Machine-learning estimates, not calculations

1. P213 PdGa(100) on Cmcm CaSO4(010): ML-r²SCAN+rVV10 (remark: this method failed a lab check: work of separation) work of separation 0.4 J/m²
2. Th3Sb4 (110) covered by CoGe2 (201): ML-r²SCAN+rVV10 (remark: this method failed a lab check: work of separation) work of separation 1.6 J/m²